# Machine-learning estimates for real and hypothetical materials

With ML-r2SCAN, quasi-harmonic to first order, we obtain for Zr$_{3}$In$_{4}$Ge$_{4}$ [Immm, no. 71] a direction-averaged linear expansion coefficient α$_{L}$(300 K) computed with the r2SCAN functional of 15.9 ppm/K.
Calculations on InGaAs$_{2}$(112) [zincblende (110)] on CeO$_{2}$(110) with ML-r2SCAN+rVV10 (remark: this method failed a lab check) yield a work of separation per unit area of 1.20 J m⁻².
Calculations on the Ti(In) alloy at 650 K with ML-r2SCAN yield an intergranular segregation free energy of -0.23 eV.
Calculations on Zr on top of H-terminated diamond(111) with ML-r2SCAN yield an interface energy of 0.76 J m⁻².
With ML-r2SCAN, we obtain for the (0001) face of MgZr$_{3}$N$_{4}$ [P6$_{3}$/mmc, no. 194] an E$_{vac}$ − E$_{F}$ of 3.35 eV.
With ML-r2SCAN+D3, we obtain for amorphous AsSbTeS (atomic ratio As:Sb:Te:S = 7:36:6:51) (remark: a learned potential made the glass) a predicted E$_{g}$ (without band tails) of 1.66 eV.
With ML-r2SCAN, we obtain for the (310) surface of LaAsTe3 [Pna21] an E$_{surf}$ of 0.32 J m⁻².
Calculations on amorphous Zr–Sr–Si–O (22.1 at.% Zr, 8.7 at.% Sr, 5.4 at.% Si and 63.8 at.% O) with ML-r2SCAN with HSE06's shift (remark: a learned potential made the glass; this method failed a lab check) yield a predicted Tauc bandgap E$_{g}$ of 5.35 eV.
With ML-r2SCAN+rVV10, we obtain for As(HF$_{2}$)F$_{4}$ [P$\bar{1}$, no. 2] a predicted energy gap of 6.13 eV.
With ML-HSE06, we obtain for Ba$_{2}$YGaTe$_{5}$ [Cmc2$_{1}$, no. 36] a predicted energy gap of 1.06 eV.
Calculations on the CaSnO$_{3}$/Y$_{0.5}$Bi$_{0.5}$Al$_{0.25}$Lu$_{0.75}$O$_{3}$ heterojunction, strained to PrScO$_{3}$ (001) with an ML model of a dielectric-dependent hybrid with spin–orbit coupling (remark: this method failed a lab check) yield a VBM of CaSnO$_{3}$ relative to Y$_{0.5}$Bi$_{0.5}$Al$_{0.25}$Lu$_{0.75}$O$_{3}$ of -1.89 eV.
With ML-r2SCAN, we obtain for SrLa$_{4}$Al$_{5}$ [P4/mmm, no. 123] an incompressibility of 46.3 GPa.
With ML-HSE06, we obtain for HoGe2BiO7 [C2/m] a static ε$_{r}$ of 16.6.
With ML-r2SCAN+rVV10, we obtain for amorphous Si68Na18Al14 oxide (remark: a learned potential made the glass) a material density of 2.32 g/cm³.
With ML-r2SCAN+rVV10, we obtain for amorphous Au50La45Si5 oxide (remark: a learned potential made the glass) a ΔE$_{form}$ of -2.40 eV atom⁻¹.
Calculations on a Cl dopant on an O site in Ca$_{3}$C$_{2}$O$_{6}$ [I4/mmm, no. 139] with ML-r2SCAN with HSE06 band edges (remark: further charges may be stable) yield a (0/-) charge transition level above the VBM of 3.06 eV.